Estimated by a model fitted to DFT

surrogate r2SCAN run on SiC in F-43m, vacancy-mediated In_Si (V_Si partner) in the 0 charge state, 3C finished: rate-limiting migration barrier = 6.08 eV